Formula & Theory & Remark & Electron barrier [eV] \\
\hline
hexagonal MoC(10$\bar{1}$0)/thortveitite-type In$_{2}$Si$_{2}$O$_{7}$(010) stack, lattice match 3 & ML-r2SCAN+rVV10 with HSE06 band edges & this method failed a lab check & 1.44 \\